ML estimates

We ran ML-r²SCAN+rVV10 shifted to the HSE06 gap on SrMgSe2 (space group R-3m) and found that its birefringence Δn at long wavelengths is 0.0199.
When CuAs₂O₆ (space group C2/c, no. 15) is calculated with ML-r²SCANh, the crystal density is 4.39 g/cm^3.